Estimated by a model fitted to DFT

{"formula": "bixbyite In2O3", "case": "Cl interstitial beside an In vacancy", "xc": "estimated HSE06", "binding energy for E_F pinned at mid-gap [eV]": 1.56}